the AlSb–In0.3125Ga0.6875As0.625Sb0.375 heterointerface, (001) orientation, at the in-plane lattice constant of InP was studied in ML-HSE06 with spin–orbit coupling (remark: this method failed a lab check), where its electron barrier from the first layer into the second equals -0.62 eV.
Within ML-HSE06, Zn6HfO8 (Fm-3m) (remark: without LO-TO splitting) is found to have a top optical phonon of 642 cm-1.
Si71P29 glass was studied in ML-r2SCAN (remark: a learned potential made the glass), where its formation energy equals 0.06 eV/atom.
Within ML-r2SCAN, amorphous HfO2 covered by Al3Pb, with 4.5 interfacial O atoms per nm² (remark: a learned potential made the glass; this method failed a lab check) is found to have an effective work function of 3.58 eV.
Within ML-r²SCAN+rVV10, RhSi(110) covered by Au(001) (remark: this method failed a lab check) is found to have a work of separation of 2.44 J/m².
Within ML-r²SCAN+rVV10, SrGeSe2 (Pm, monoclinic) is found to have a mean lattice thermal conductivity with one isotope of each element at 300 K by the Boltzmann equation in r2SCAN of 3.03 W/(m K).
Within ML-r2SCAN, NpUK2S4 (P2/m, monoclinic) is found to have an energy of formation of -1.87 eV/atom.
InScMnSe3 (Cmcm, orthorhombic) was studied in ML-r²SCAN+rVV10 (remark: without LO-TO splitting), where its top optical phonon equals 276 cm-1.